1. AlAs0.8125P0.1875/Al0.9375Ga0.0625As0.8125Sb0.1875 on GaAs(001): ML-HSE06 + spin-orbit coupling (remark: this method failed a lab check) conduction band offset ΔEc (positive if lower in AlAs0.8125P0.1875) 0.07 eV
2. Al0.125Ga0.875As0.5625Sb0.4375/Zn0.25Cd0.75Se0.875Te0.125 heterojunction on CdSe0.6875Te0.3125(001): ML-HSE06 + spin-orbit coupling (remark: this method failed a lab check) conduction band offset ΔEc (positive if lower in Al0.125Ga0.875As0.5625Sb0.4375) -0.08 eV